Machine-learning estimates, not calculations

Q: What does ML-HSE06 give for a complex of the Ga_C substitutional defect and an empty C lattice site at nearest-neighbour separation in 4H-SiC?
A: The pair binding energy (Ga_C(0) + v_C(+2) → Ga_C–v_C(+2)) is 1.42 eV.

Q: What does ML-predicted HSE06 give for an extra Cr atom between lattice sites directly beside O at a site normally held by N in wurtzite GaN in P63mc (remark: shallow levels aren't counted)?
A: The ε(+4/+3) above the valence band maximum is 0.05 eV.